Rough figures, taken from calculations and perturbed at random

{"formula": "m-hafnium dioxide", "case": "Sr–La defect pair (Sr_Hf–La_Hf)", "xc": "approximate HSE06", "remark": "the host may rearrange around La_Hf–Sr_Hf(0); the host may rearrange around Sr_Hf(0)", "binding energy (positive if they attract) (between neutral defects) [eV]": 1.15}
{"formula": "aluminium nitride", "case": "Mg–Ca defect pair (Mg_Al–Ca_Al)", "xc": "approximate HSE06", "binding energy (positive if they attract) (Ca_Al(+1) + Mg_Al(0) → Ca_Al–Mg_Al(+1)) [eV]": 0.31}
{"formula": "4H-carborundum", "case": "Mg–Ga defect pair (Mg_Si–Ga_Si)", "xc": "approximate HSE06", "binding energy (positive if they attract) (Fermi level at the valence band's top) [eV]": 0.44}
{"formula": "indium gallium zinc oxide", "sg": "No. 10", "case": "vacancy–Al defect pair (Vac_In–Al_Ga), compositionally ordered alloy", "xc": "approximate HSE06", "remark": "Al_Ga–v_In can rearrange into a lower defect", "binding energy (positive if they attract) (Al_Ga(0) + v_In(-3) → Al_Ga–v_In(-3)) [eV]": -0.31}
{"formula": "rutile germanium oxide", "sg": "No. 136", "case": "H–Si defect pair (H_i–Si_Ge)", "xc": "approximate HSE06", "binding energy (positive if they attract) (between neutral defects) [eV]": -0.16}
{"formula": "theta-aluminium oxide", "case": "vacancy–Ga defect pair (Vac_Al–Ga_Al)", "xc": "approximate HSE06", "binding energy (positive if they attract) (Ga_Al(0) + v_Al(0) → Ga_Al–v_Al(0)) [eV]": -0.47}
{"formula": "α-quartz SiO2", "sg": "P3221", "case": "Al on Si's site next to C on Si's site", "xc": "approximate HSE06", "binding energy (positive if they attract) (Al_Si(0) + C_Si(0) → Al_Si–C_Si(0)) [eV]": 1.11}
{"formula": "zircon-type hafnium orthosilicate", "case": "Y–P defect pair (Y_Hf–P_Si)", "xc": "approximate HSE06", "binding energy (positive if they attract) (P_Si(+1) + Y_Hf(0) → P_Si–Y_Hf(+1)) [eV]": 0.12}
{"formula": "carbon", "sg": "No. 227", "case": "C–B defect pair (C_i–B_C)", "xc": "approximate HSE06", "binding energy (positive if they attract) (B_C(-1) + C_i(+1) + h⁺ → B_C–C_i(+1)) [eV]": 3.08}
{"formula": "germanium", "case": "C-vacancy complex (Vac_Ge–C_Ge)", "xc": "approximate HSE06", "binding energy (positive if they attract) (Fermi level at mid-gap) [eV]": 0}
{"formula": "2H-MoS2", "sg": "P63/mmc", "case": "Cl on S's site next to Se on S's site", "xc": "approximate HSE06", "remark": "Cl_S–Se_S(0) has its parts in two layers", "binding energy (positive if they attract) (between neutral defects) [eV]": -0.19}
{"formula": "HfZrO4", "sg": "Pc", "case": "N on O's site next to W on Hf's site, an ordered alloy", "xc": "approximate HSE06", "remark": "some electrons of N_O–W_Hf(-4) may be the host's own; some electrons of W_Hf(-3) may be the host's own; a level of N_O–W_Hf may be missing", "binding energy (positive if they attract) (N_O(-1) + W_Hf(-3) → N_O–W_Hf(-4)) [eV]": -0.12}
{"formula": "gallium(III) arsenide", "case": "Zn–Cu defect pair (Zn_Ga–Cu_Ga)", "xc": "approximate HSE06", "binding energy (positive if they attract) (Cu_Ga(0) + Zn_Ga(-1) → Cu_Ga–Zn_Ga(-1)) [eV]": -0.04}
{"formula": "β-Ga2O3", "sg": "C2/m", "case": "Be on Ga's site next to Be on Ga's site", "xc": "approximate HSE06", "binding energy (positive if they attract) (between neutral defects) [eV]": -0.74}